Calculated results with some random noise added

approximate DFT-HSE06 gives Ta on Hf's site next to Y on Hf's site in HfO2 [Pca21] an E$_{b}$ for Ta$_\text{Hf}^{•}$ + Y$_\text{Hf}^{×}$ ⇌ (Ta$_\text{Hf}$-Y$_\text{Hf}$)$^{•}$ (energy released on pairing) of 0.73 eV. approximate DFT-HSE06 predicts that a Be–N defect pair (Be$_\text{Ga}$–N$_\text{O}$) in beta-gallia has an E$_{b}$ for Be$_\text{Ga}$′ + N$_\text{O}$′ ⇌ (Be$_\text{Ga}$-N$_\text{O}$)′′ (energy released on pairing) of -0.99 eV. approximate DFT-HSE06 predicts that an As–vacancy defect pair (As$_\text{Si}$–V$_\text{C}$) in 4H-carborundum has an E$_{b}$ for As$_\text{Si}^{•}$ + V$_\text{C}$′′ ⇌ (As$_\text{Si}$-V$_\text{C}$)′ (energy released on pairing) of 2.89 eV. approximate DFT-HSE06 predicts that O vacancy in bixbyite In2O3 [Ia-3] (remark: at or just beyond a band edge in HSE06) has a charge-state transition level (+/0) referenced to the VBM of 2.47 eV. approximate DFT-HSE06 predicts that a Mn–vacancy defect pair (Mn$_\text{Ga}$–V$_\text{N}$) in gallium(III) nitride (GaN) has an E$_{b}$ for Mn$_\text{Ga}$′ + V$_\text{N}^{•}$ ⇌ (Mn$_\text{Ga}$-V$_\text{N}$)$^{×}$ (energy released on pairing) of 1.24 eV. approximate DFT-HSE06 gives Ta migration by the interstitial mechanism in BN [P63/mmc] (hexagonal, charge +2, unpaired electrons: 3) a (0 0 1) in-plane migration barrier of 1.68 eV. approximate DFT-HSE06 predicts that an Al–F defect pair (Al$_\text{Si}$–F$_\text{i}$) in α-quartz silicon dioxide [P3$_{2}$21, no. 154] (remark: Al_Si–F_i(0) can rearrange into a lower defect; Al_Si–F_i can rearrange into a lower defect) has a charge-state transition level (+/0) referenced to the VBM of -0.33 eV. approximate DFT-HSE06 predicts that a C–vacancy defect pair (C$_\text{Al}$–V$_\text{O}$) in corundum (aluminium oxide) (remark: C_Al–v_O can rearrange into a lower defect) has an E$_{b}$ for C$_\text{Al}^{•}$ + V$_\text{O}^{×}$ ⇌ (C$_\text{Al}$-V$_\text{O}$)$^{•}$ (energy released on pairing) of 1.69 eV. approximate DFT-HSE06 predicts that F on O's site next to In on Zn's site in wurtzite ZnO [P63mc] has an E$_{b}$ for F$_\text{O}^{•}$ + In$_\text{Zn}^{•}$ ⇌ (F$_\text{O}$-In$_\text{Zn}$)$^{••}$ (energy released on pairing) of -1 eV. approximate DFT-HSE06 gives Mg on Ga's site next to Si on As's site in zinc-blende GaAs [F-43m] a charge-state transition level (-/2-) referenced to the VBM of 0.99 eV. approximate DFT-HSE06 gives Li on Zn's site next to a vacancy of In in InGaZnO4 [P2/m] (an ordered alloy) (remark: the host may rearrange around Li_Zn–v_In(-1); Li_Zn–v_In can rearrange into a lower defect) a charge-state transition level (-/3-) referenced to the VBM of 1.91 eV. approximate DFT-HSE06 gives a P–P defect pair (P$_\text{Si}$–P$_\text{Si}$) in elemental silicon (Si) a charge-state transition level (+/0) referenced to the VBM of 0.71 eV.